* amorphous W82Ta18 oxynitride with 50% N: ML-r2SCAN with HSE06's shift (remark: a learned potential made the glass; this method failed a lab check) refractive index at 633 nm 2.514
* amorphous Zr78Al10Sr7La5 oxynitride with 38% N: ML-r2SCAN with HSE06's shift (remark: a learned potential made the glass; this method failed a lab check) refractive index at 633 nm 2.401
* amorphous Ga86Hf11Cu3 oxide: ML-r2SCAN with HSE06's shift (remark: a learned potential made the glass; this method failed a lab check) refractive index at 633 nm 1.917
* non-crystalline Al$_2$O$_3$-SiO$_2$-TiO$_2$-HfO$_2$ (28.2 mol% Al$_2$O$_3$, 16.7 mol% TiO$_2$ and 7.7 mol% HfO$_2$, balance SiO$_2$): ML-r2SCAN with HSE06's shift (remark: a learned potential made the glass; this method failed a lab check) refractive index at 633 nm 1.699
* non-crystalline Al$_2$O$_3$-HfO$_2$ (35.1 mol% Al$_2$O$_3$, balance HfO$_2$): ML-r2SCAN with HSE06's shift (remark: a learned potential made the glass; this method failed a lab check) refractive index at 633 nm 1.906
* non-crystalline Hf$_{0.82}$Si$_{0.18}$O$_{1.29}$N$_{0.48}$: ML-r2SCAN with HSE06's shift (remark: a learned potential made the glass; this method failed a lab check) refractive index at 633 nm 2.194
* amorphous Al58Bi21Zn21 oxide: ML-r2SCAN with HSE06's shift (remark: a learned potential made the glass; this method failed a lab check) refractive index at 633 nm 1.933
* amorphous Au26N60H14 at 2.415 g/cm³: ML-r2SCAN with HSE06's shift (remark: a learned potential made the glass; this method failed a lab check) refractive index at 633 nm 2.601
* non-crystalline Nb$_{53}$H$_{26}$N$_{21}$ (density 2.346 g/cm³): ML-r2SCAN with HSE06's shift (remark: a learned potential made the glass; this method failed a lab check) refractive index at 633 nm 2.68
* non-crystalline Nb$_2$O$_5$-doped HfO$_2$ (1 mol% Nb$_2$O$_5$): ML-r2SCAN with HSE06's shift (remark: a learned potential made the glass; this method failed a lab check) refractive index at 633 nm 2.105
* non-crystalline Ga$_2$O$_3$/HfO$_2$-doped SnO$_2$ (8.7 mol% Ga$_2$O$_3$ and 5.4 mol% HfO$_2$): ML-r2SCAN with HSE06's shift (remark: a learned potential made the glass; this method failed a lab check) refractive index at 633 nm 2.056
* non-crystalline Si$_{0.44}$Li$_{0.2}$Al$_{0.19}$B$_{0.17}$O$_{0.87}$N$_{0.43}$: ML-r2SCAN with HSE06's shift (remark: a learned potential made the glass; this method failed a lab check) refractive index at 633 nm 1.679
* non-crystalline SiO$_2$-Ta$_2$O$_5$ (29 mol% Ta$_2$O$_5$, balance SiO$_2$): ML-r2SCAN with HSE06's shift (remark: a learned potential made the glass; this method failed a lab check) refractive index at 633 nm 1.741
* non-crystalline Hf$_{0.88}$Sc$_{0.12}$O$_{1.74}$N$_{0.13}$: ML-r2SCAN with HSE06's shift (remark: a learned potential made the glass; this method failed a lab check) refractive index at 633 nm 2.152
* non-crystalline In$_2$O$_3$-SnO$_2$-ZnO-Ga$_2$O$_3$ (30.4 mol% SnO$_2$, 24.6 mol% ZnO and 8.7 mol% Ga$_2$O$_3$, balance In$_2$O$_3$): ML-r2SCAN with HSE06's shift (remark: a learned potential made the glass; this method failed a lab check) refractive index at 633 nm 2.093
* amorphous Ag72Ge14Ga14 oxide: ML-r2SCAN with HSE06's shift (remark: a learned potential made the glass; this method failed a lab check) refractive index at 633 nm 2.207
* amorphous W56Zn34Sc10 oxide: ML-r2SCAN with HSE06's shift (remark: a learned potential made the glass; this method failed a lab check) refractive index at 633 nm 1.925
* non-crystalline Al$_2$O$_3$-doped TiO$_2$ (19 mol% Al$_2$O$_3$): ML-r2SCAN with HSE06's shift (remark: a learned potential made the glass; this method failed a lab check) refractive index at 633 nm 2.209
* amorphous Hf72Zr17Ge11 oxide: ML-r2SCAN with HSE06's shift (remark: a learned potential made the glass; this method failed a lab check) refractive index at 633 nm 2.078
* non-crystalline TiO$_2$-SrO-SiO$_2$ (37 mol% SrO and 17 mol% SiO$_2$, balance TiO$_2$): ML-r2SCAN with HSE06's shift (remark: a learned potential made the glass; this method failed a lab check) refractive index at 633 nm 1.925
* non-crystalline Si$_{0.53}$C$_{0.35}$H$_{0.12}$ (density 2.586 g/cm³): ML-r2SCAN with HSE06's shift (remark: a learned potential made the glass; this method failed a lab check) refractive index at 633 nm 3.08
* non-crystalline Al$_2$O$_3$-Ta$_2$O$_5$-ZrO$_2$ (23 mol% ZrO$_2$ and 22.1 mol% Ta$_2$O$_5$, balance Al$_2$O$_3$): ML-r2SCAN with HSE06's shift (remark: a learned potential made the glass; this method failed a lab check) refractive index at 633 nm 1.892
* non-crystalline P$_2$O$_5$/Al$_2$O$_3$-doped SiO$_2$ (12.2 mol% P$_2$O$_5$ and 4.1 mol% Al$_2$O$_3$): ML-r2SCAN with HSE06's shift (remark: a learned potential made the glass; this method failed a lab check) refractive index at 633 nm 1.477
* amorphous La90Hf8Zr2 oxide: ML-r2SCAN with HSE06's shift (remark: a learned potential made the glass; this method failed a lab check) refractive index at 633 nm 2.085